CuCrZrS4 (P2) was studied in ML-r2SCAN+rVV10, where its hole effective mass mp* equals 0.97 m_e. Within ML-r²SCAN, RbGaAs2O7 (P-1) is found to have a hole effective mass mp* of 7.9 m_e. Re2O4Cl5 (P1, triclinic) was studied in ML-r2SCAN+rVV10, where its hole effective mass mp* equals 27.5 m_e. Li2PbRaO4 (P2/m, monoclinic) was studied in ML-r²SCAN, where its hole effective mass mp* equals 1.98 m_e. AlCrV2O8 (P-1, triclinic) was studied in ML-r2SCAN+U, where its hole effective mass mp* equals 8.2 m_e. Within ML-r2SCAN+U, Rb4Na3LiSn8O16 (Imm2, orthorhombic) is found to have a hole effective mass mp* of 2.07 m_e. As2O5 (Pbam, orthorhombic) was studied in ML-r²SCAN, where its hole effective mass mp* equals 3.4 m_e. Li8USe6 (R-3, rhombohedral) was studied in ML-r2SCAN+rVV10, where its hole effective mass mp* equals 9.0 m_e. Within ML-r²SCAN, Gd8MnGa7O24 (C2, monoclinic) is found to have a hole effective mass mp* of 10.1 m_e. Within ML-r2SCAN+rVV10, CsAlTe2 (C2/c, monoclinic) is found to have a hole effective mass mp* of 1.22 m_e. Within ML-r2SCAN+rVV10, CoS (F-43m, cubic) is found to have a hole effective mass mp* of 1.35 m_e. K2UO2S2 (C2/m, monoclinic) was studied in ML-r2SCAN+rVV10, where its hole effective mass mp* equals 4.3 m_e. AlV3In2As3O15 (P21, monoclinic) was studied in ML-r2SCAN+U, where its hole effective mass mp* equals 15.4 m_e. Within ML-r2SCAN, averaged at 300 K, over all directions, Tm2O3 (P31c) is found to have an average hole effective mass of 2.61 m_e. C11H10N4Ta (Aea2, orthorhombic) was studied in ML-r2SCAN+rVV10, where its hole effective mass mp* equals 6.1 m_e. K2Cd(N3)4 (C2/m, monoclinic) was studied in ML-r²SCAN, where its hole effective mass mp* equals 4.4 m_e.